compound	symmetry	functional	energy of formation [eV per atom]
tetragonal Y$_{6}$Zr$_{4}$Sc$_{5}$	No. 129	ML-r2SCAN+rVV10	0.06
tetragonal Sr$_{2}$Sn$_{4}$Ge$_{3}$Si	No. 115	ML-DFT-r2SCAN	-0.21
Tb7U7O30	P-1	ML-r2SCAN+U	-3.67
monoclinic Pd$_{5}$CuAu$_{3}$In	No. 12	ML-DFT-r2SCAN	-0.25
cubic Zn$_{7}$Cu$_{3}$RuRh	No. 225	ML-DFT-r2SCAN	-0.15
orthorhombic RbNH2SO3	Pbca	ML-DFT-r2SCAN	-1.24
Na3NiOs2O9	P-3m1	ML-r2SCAN+U+rVV10	-1.47
orthorhombic AgSiCo$_{2}$F$_{8}$	No. 65	ML-r2SCAN+U	-2.48